Machine-learning estimates, not calculations

Crystal & Theory & Remark & Work of separation W_sep [J/m2] \\
\hline
Pm-3n Mo3Si(100) on Im-3m Nb(110) & ML-estimated r2SCAN+rVV10 & - & 4.5 \\
P21/m HfS3(001) on Pmmm KAuO2(001) & ML-estimated r2SCAN+rVV10 & - & 0.3 \\
LaNi₂(110) (Fd-3m)/ZrO₂(100) (P4₂/nmc) & ML-estimated r2SCAN+rVV10 & this method failed a lab check: work of separation & 1.9 \\
CuAlSe₂(110) (I-42d)/Ga₂AsP(112) (P-4m2) [zincblende (110)] & ML-estimated r2SCAN+rVV10 & - & 1.5 \\
LaRu₂(110) (Fd-3m)/HgCdTe₂(112) (P-4m2) [zincblende (110)] & ML-estimated r2SCAN+rVV10 & this method failed a lab check: work of separation & 2 \\
Al(110) (Fm-3m)/HfIr₃(100) (Pm-3m) & ML-estimated r2SCAN+rVV10 & - & 6 \\
MgSe(100) (Fm-3m)/CuI(100) (F-43m) & ML-estimated r2SCAN+rVV10 & - & 0.3 \\
R-3m HgIn(10-14) on Fm-3m LaP(100) & ML-estimated r2SCAN+rVV10 & this method failed a lab check: work of separation & 1 \\